Estimated by a model fitted to DFT

| crystal | theory | separation work [J m⁻²] |
|---|---|---|
| film of V2O5(001) on hexagonal GaN(10-10) | surrogate r²SCAN+rVV10 | 0.53 |
| film of NaScO2(10-14) on Li3Sb(100) | surrogate r²SCAN+rVV10 | 0.91 |